# Values estimated by a neural network

With ML-r2SCAN, we obtain for amorphous Al64Zr26La10 oxide (remark: a learned potential made the glass) a static dielectric constant of 14.3.

With ML-r2SCAN+U, we obtain for AlGaMnO4 (Cmcm) (300 K) an isotopically pure lattice thermal conductivity of 15.8 W/(m K).

With ML-r2SCAN, we obtain for BaHf4As6O24(0001) surface (R-3) (from the bulk band edges) an ionization energy of 8.08 eV.

With ML-r2SCAN with HSE06 band edges, we obtain for a N atom occupying a P lattice site (N_P) in FeP4 (P2_1/c) (remark: further charges may be stable) a transition level above valence band (+1/0) of 0.55 eV.

Calculations on the dilute limit of W doping in Ge (R-3m) with ML-r2SCAN+rVV10 yield a heat of solution from its element of 2.68 eV.

With ML-r2SCAN, we obtain for Eu3Ge2O7 (I4/mmm) a bulk modulus of 163 GPa.

Calculations on Al2ZnSiN4 (Pmn2_1) with ML-HSE06 with spin-orbit coupling where it matters, averaged at 300 K, over all directions yield a mean hole mass in HSE06 of 1.45 mₑ.

Calculations on a neutral Te vacancy (V_Te) in LaBa3Te4 (P2/c) (Te-rich) with ML-r2SCAN+rVV10 yield a formation energy of 4.69 eV.

Calculations on Si/Si0.15625Ge0.84375 on Si0.9375Ge0.0625(001) with ML-HSE06+SOC (remark: this method failed a lab check) yield an electron barrier from the first layer into the second of 0.36 eV.

With ML-r2SCAN+rVV10, we obtain for Sn5Cd6As12(100) surface (I-43m) (from the bulk band edges) an ionization energy of 4.93 eV.

With ML-r2SCAN, we obtain for the interchange of one Ir atom and one Te atom in IrSc6Te2 (P-62m) (charge: 0) an energy to exchange two nearby atoms of 1.16 eV.

Calculations on Im-3m Nb(110) on P21/c As2S3(010) with ML-r2SCAN+rVV10 (remark: this method failed a lab check) yield a work of separation of 3.31 J/m².